Estimates for ideal, clean interfaces

Fd-3m ScNi2(111) on P63/mmc Lu(10-11)
functional: surrogate r2SCAN+rVV10
work of separation per unit area: 3.9 J/m2

Pnnm PtGe2(110) on P4/mmm BaNb4O6(001)
functional: surrogate r2SCAN+rVV10
work of separation per unit area: 0.93 J/m2

Pd (001)/GeO2 (100) (rutile type) interface
functional: surrogate r2SCAN+rVV10
remark: this method failed a lab check: a work of adhesion's change between two substrates
interface separation energy: 0.79 J/m2

Bi (0001)/aluminium diboride-structured YB2 (10−11) interface
functional: surrogate r2SCAN+rVV10
remark: this method has passed no lab check, and failed one on pairs that react
interface separation energy: 1.26 J/m2